* Au3 Ge7 Li3 S11 Se2 [C2/m]: ML-r2SCAN predicted bandgap 1.1 eV
* Au1 C1 Ti2 V1 [P4/mmm]: ML-r2SCAN predicted bandgap 0.0 eV
* Au1 Bi6 Pt1 [P4/mmm]: ML-r2SCAN predicted bandgap 0.0 eV
* Bi2 Rh4 Sr1 [I4/mcm]: ML-r2SCAN predicted bandgap 0.0 eV